| Compound | Method | Remark | Result |
|---|---|---|---|
| In0.125Ga0.875As/Al0.0625Ga0.9375As0.4375P0.5625 heterojunction, (001) orientation, at the in-plane lattice constant of InP | ML-HSE06 with spin–orbit coupling | this method failed a lab check | CBO (Al0.0625Ga0.9375As0.4375P0.5625 relative to In0.125Ga0.875As) 0.37 eV |
| Al0.625Ga0.375N/In0.125Al0.375Ga0.5N heterojunction, (0001) orientation, at the in-plane lattice constant of GaN | ML-HSE06 with spin–orbit coupling | this method failed a lab check | CBO (In0.125Al0.375Ga0.5N relative to Al0.625Ga0.375N) -0.71 eV |
| AlAs0.125Sb0.875/In0.5Al0.4375Ga0.0625As0.5Sb0.5 heterojunction, (001) orientation, at the in-plane lattice constant of AlP0.3125Sb0.6875 | ML-HSE06 with spin–orbit coupling | this method failed a lab check | CBO (In0.5Al0.4375Ga0.0625As0.5Sb0.5 relative to AlAs0.125Sb0.875) -0.30 eV |
| Al0.5625In0.4375As/Zn0.9375Mg0.0625Se0.4375Te0.5625 heterojunction, (110) orientation, at the in-plane lattice constant of InAs | ML-HSE06 with spin–orbit coupling | this method failed a lab check | CBO (Zn0.9375Mg0.0625Se0.4375Te0.5625 relative to Al0.5625In0.4375As) 0.41 eV |
| CdS/In0.5Al0.5As on InP(001) | ML-HSE06 with spin–orbit coupling | this method failed a lab check | CBO (In0.5Al0.5As relative to CdS) 0.52 eV |
| HgTe/MgSe heterojunction, (001) orientation, at the in-plane lattice constant of GaSb | ML-HSE06 with spin–orbit coupling | this method failed a lab check | CBO (MgSe relative to HgTe) 1.35 eV |
| In0.625Ga0.375As/In0.8125Ga0.1875As0.6875P0.3125 heterojunction, (001) orientation, at the in-plane lattice constant of Zn0.5625Mg0.4375S | ML-HSE06 with spin–orbit coupling | this method failed a lab check | CBO (In0.8125Ga0.1875As0.6875P0.3125 relative to In0.625Ga0.375As) 0.05 eV |
| AlAs0.6875P0.3125/Al0.1875Ga0.8125As0.625P0.375 heterojunction, (001) orientation, at the in-plane lattice constant of InP | ML-HSE06 with spin–orbit coupling | this method failed a lab check | CBO (Al0.1875Ga0.8125As0.625P0.375 relative to AlAs0.6875P0.3125) 0.10 eV |
| MgSe/GaP0.125Sb0.875 heterojunction, (110) orientation, at the in-plane lattice constant of AlAs0.1875Sb0.8125 | ML-HSE06 with spin–orbit coupling | this method failed a lab check | CBO (GaP0.125Sb0.875 relative to MgSe) -0.27 eV |
| In0.375Ga0.625As0.125Sb0.875/Al0.0625Ga0.9375As0.75P0.25 on GaAs(001) | ML-HSE06 with spin–orbit coupling | this method failed a lab check | CBO (Al0.0625Ga0.9375As0.75P0.25 relative to In0.375Ga0.625As0.125Sb0.875) 0.25 eV |
| GaAs0.375Sb0.625/Si0.09375Ge0.90625 heterojunction, (001) orientation, at the in-plane lattice constant of GaAs | ML-HSE06 with spin–orbit coupling | this method failed a lab check | CBO (Si0.09375Ge0.90625 relative to GaAs0.375Sb0.625) -0.14 eV |
| Al0.6875Ga0.3125Sb/In0.5Al0.5As on In0.875Al0.125As(001) | ML-HSE06 with spin–orbit coupling | this method failed a lab check | CBO (In0.5Al0.5As relative to Al0.6875Ga0.3125Sb) -0.69 eV |
| GaP/Hg0.25Zn0.625Mg0.125S0.5Se0.5 heterojunction, (001) orientation, at the in-plane lattice constant of GaP | ML-HSE06 with spin–orbit coupling | this method failed a lab check | CBO (Hg0.25Zn0.625Mg0.125S0.5Se0.5 relative to GaP) -0.58 eV |
| Zn0.3125Cd0.6875Se/Al0.625Ga0.375As0.5Sb0.5 heterojunction, (001) orientation, at the in-plane lattice constant of GaAs | ML-HSE06 with spin–orbit coupling | this method failed a lab check | CBO (Al0.625Ga0.375As0.5Sb0.5 relative to Zn0.3125Cd0.6875Se) 0.79 eV |
| In0.25Ga0.75As/In0.6875Ga0.3125P heterojunction, (001) orientation, at the in-plane lattice constant of GaAs | ML-HSE06 with spin–orbit coupling | this method failed a lab check | CBO (In0.6875Ga0.3125P relative to In0.25Ga0.75As) 0.22 eV |
| Al0.9375Ga0.0625Sb/AlAs0.4375Sb0.5625 heterojunction, (001) orientation, at the in-plane lattice constant of GaSb | ML-HSE06 with spin–orbit coupling | this method failed a lab check | CBO (AlAs0.4375Sb0.5625 relative to Al0.9375Ga0.0625Sb) -0.30 eV |
| GaP0.3125Sb0.6875/In0.25Al0.75As on In0.8125Al0.1875As(001) | ML-HSE06 with spin–orbit coupling | this method failed a lab check | CBO (In0.25Al0.75As relative to GaP0.3125Sb0.6875) 0.17 eV |
| Zn0.25Cd0.75Se/In0.4375Al0.5625As0.625P0.375 on Zn0.25Cd0.75Se(001) | ML-HSE06 with spin–orbit coupling | this method failed a lab check | CBO (In0.4375Al0.5625As0.625P0.375 relative to Zn0.25Cd0.75Se) 0.68 eV |
| Al0.5Ga0.5P/GaAs0.0625P0.9375 heterojunction, (001) orientation, at the in-plane lattice constant of In0.3125Ga0.6875As | ML-HSE06 with spin–orbit coupling | this method failed a lab check | CBO (GaAs0.0625P0.9375 relative to Al0.5Ga0.5P) 0.06 eV |
| AlSb/Zn0.25Mg0.75Te on Al0.125Ga0.875Sb(001) | ML-HSE06 with spin–orbit coupling | this method failed a lab check | CBO (Zn0.25Mg0.75Te relative to AlSb) 0.14 eV |
| ZnSe0.9375Te0.0625/Al0.9375Ga0.0625As heterojunction, (110) orientation, at the in-plane lattice constant of ZnSe | ML-HSE06 with spin–orbit coupling | this method failed a lab check | CBO (Al0.9375Ga0.0625As relative to ZnSe0.9375Te0.0625) 0.13 eV |
| Si0.5625Ge0.4375/Si0.09375Ge0.875Sn0.03125 heterojunction, (001) orientation, at the in-plane lattice constant of GaAs | ML-HSE06 with spin–orbit coupling | this method failed a lab check | CBO (Si0.09375Ge0.875Sn0.03125 relative to Si0.5625Ge0.4375) 0.35 eV |
| MgS0.75Te0.25/Al0.5Ga0.5As on InP(001) | ML-HSE06 with spin–orbit coupling | this method failed a lab check | CBO (Al0.5Ga0.5As relative to MgS0.75Te0.25) -0.31 eV |
| Al0.125Ga0.875As0.75P0.25/AlAs0.75Sb0.25 heterojunction, (001) orientation, at the in-plane lattice constant of GaAs0.625P0.375 | ML-HSE06 with spin–orbit coupling | this method failed a lab check | CBO (AlAs0.75Sb0.25 relative to Al0.125Ga0.875As0.75P0.25) -0.43 eV |
| CdS/In0.75Al0.25P heterojunction, (001) orientation, at the in-plane lattice constant of AlAs0.4375P0.5625 | ML-HSE06 with spin–orbit coupling | this method failed a lab check | CBO (In0.75Al0.25P relative to CdS) 0.78 eV |
| InAs0.8125Sb0.1875/In0.1875Al0.3125Ga0.5Sb heterojunction, (110) orientation, at the in-plane lattice constant of GaSb | ML-HSE06 with spin–orbit coupling | this method failed a lab check | CBO (In0.1875Al0.3125Ga0.5Sb relative to InAs0.8125Sb0.1875) 1.13 eV |
| In0.3125Ga0.6875As0.0625Sb0.9375/In0.375Al0.625As0.25Sb0.75 on GaSb(001) | ML-HSE06 with spin–orbit coupling | this method failed a lab check | CBO (In0.375Al0.625As0.25Sb0.75 relative to In0.3125Ga0.6875As0.0625Sb0.9375) 0.47 eV |
| MgS/GaAs0.1875P0.375Sb0.4375 heterojunction, (110) orientation, at the in-plane lattice constant of Ge | ML-HSE06 with spin–orbit coupling | this method failed a lab check | CBO (GaAs0.1875P0.375Sb0.4375 relative to MgS) -0.41 eV |
| In0.4375Al0.5625As/Al0.1875Ga0.8125As on GaAs(110) | ML-HSE06 with spin–orbit coupling | this method failed a lab check | CBO (Al0.1875Ga0.8125As relative to In0.4375Al0.5625As) 0.08 eV |
| InAs/InAs0.1875P0.8125 heterojunction, (001) orientation, at the in-plane lattice constant of InAs | ML-HSE06 with spin–orbit coupling | this method failed a lab check | CBO (InAs0.1875P0.8125 relative to InAs) 0.38 eV |
| Al0.5625Ga0.4375P/In0.125Al0.0625Ga0.8125As0.75P0.25 heterojunction, (001) orientation, at the in-plane lattice constant of GaAs | ML-HSE06 with spin–orbit coupling | this method failed a lab check | CBO (In0.125Al0.0625Ga0.8125As0.75P0.25 relative to Al0.5625Ga0.4375P) 0.18 eV |
| MgS0.75Te0.25/Al0.125Ga0.875As0.8125Sb0.1875 heterojunction, (001) orientation, at the in-plane lattice constant of GaAs | ML-HSE06 with spin–orbit coupling | this method failed a lab check | CBO (Al0.125Ga0.875As0.8125Sb0.1875 relative to MgS0.75Te0.25) -0.37 eV |